Fe6MnSb6 in C2/m, no. 12 by ML-r²SCAN+rVV10 => RMS Fermi velocity 4.49 ×10⁵ m/s
ZrCr4Au5 in P4/mmm by ML-r²SCAN => RMS Fermi velocity 4.75 ×10⁵ m/s
ZrCo12 in I4/mmm by ML-r²SCAN => RMS Fermi velocity 3.07 ×10⁵ m/s
HfNb9O18Sr4 in P4/mmm, no. 123 by ML-r²SCAN => RMS Fermi velocity 5.05 ×10⁵ m/s
Hf3Zr2Ge4MoPd2 in C2/m by ML-r²SCAN => RMS Fermi velocity 2.92 ×10⁵ m/s
Nb11W2 in R-3m, no. 166 by ML-r²SCAN => RMS Fermi velocity 5.28 ×10⁵ m/s
Ba3Mn2S7 in I4/mmm, no. 139 by ML-r²SCAN => RMS Fermi velocity 2.88 ×10⁵ m/s
B1 terbium monotelluride by ML-r²SCAN+rVV10 => RMS Fermi velocity 8.3 ×10⁵ m/s
IrRuScY in P4mm, no. 99 by ML-r²SCAN => RMS Fermi velocity 7.64 ×10⁵ m/s
LaRhSb in P63mc, no. 186 by ML-r²SCAN => RMS Fermi velocity 3.45 ×10⁵ m/s
Cu3PdSc4 in P-4m2, no. 115 by ML-r²SCAN => RMS Fermi velocity 4.87 ×10⁵ m/s
CaNNi2Sb in Cmcm, no. 63 by ML-r²SCAN => RMS Fermi velocity 3.02 ×10⁵ m/s
CuIrRu in P-6m2, no. 187 by ML-r²SCAN => RMS Fermi velocity 5.33 ×10⁵ m/s
C8Sn2Ti7V2 in P3m1, no. 156 by ML-r²SCAN => RMS Fermi velocity 3.73 ×10⁵ m/s
Ni5CuGa4 in P4/mmm by ML-r²SCAN => RMS Fermi velocity 5.86 ×10⁵ m/s
GeNb in P213, no. 198 by ML-r²SCAN => RMS Fermi velocity 5.49 ×10⁵ m/s
B4GaSc in P2, no. 3 by ML-r²SCAN => RMS Fermi velocity 6.14 ×10⁵ m/s
AlCuGa3 in Pmma, no. 51 by ML-r²SCAN => RMS Fermi velocity 10.0 ×10⁵ m/s
GaRh3Si4Y2 in P-4m2, no. 115 by ML-r²SCAN => RMS Fermi velocity 5.47 ×10⁵ m/s
Bi5Fe3 in R-3m, no. 166 by ML-r²SCAN => RMS Fermi velocity 4.21 ×10⁵ m/s
Co2Ir3Rh5 in C2/m, no. 12 by ML-r²SCAN => RMS Fermi velocity 2.87 ×10⁵ m/s
Ga2Ru3Sc in P-3m1, no. 164 by ML-r²SCAN => RMS Fermi velocity 3.71 ×10⁵ m/s
Fe5Mn12S20Sc18 in P1, no. 1 by ML-r²SCAN => RMS Fermi velocity 1.65 ×10⁵ m/s
Ba2Cr5Si in I4mm, no. 107 by ML-r²SCAN => RMS Fermi velocity 2.28 ×10⁵ m/s
ScSrAuGe3 in Fmmm by ML-r²SCAN => RMS Fermi velocity 4.45 ×10⁵ m/s
NbNi6V in Amm2, no. 38 by ML-r²SCAN => RMS Fermi velocity 2.20 ×10⁵ m/s
HfMg5Sc4 in P4/mmm, no. 123 by ML-r²SCAN => RMS Fermi velocity 2.99 ×10⁵ m/s
Ti3Mn8C3Se in F222 by ML-r²SCAN => RMS Fermi velocity 1.62 ×10⁵ m/s
Ca2Mn4Pd3Rh3 in R3m, no. 160 by ML-r²SCAN => RMS Fermi velocity 3.22 ×10⁵ m/s
Ir4CuSb in Pnma by ML-r²SCAN => RMS Fermi velocity 2.87 ×10⁵ m/s
CeCuSn in P-62m by ML-r²SCAN => RMS Fermi velocity 2.85 ×10⁵ m/s
AgCu3Ga16Y20 in P21/c, no. 14 by ML-r²SCAN => RMS Fermi velocity 2.17 ×10⁵ m/s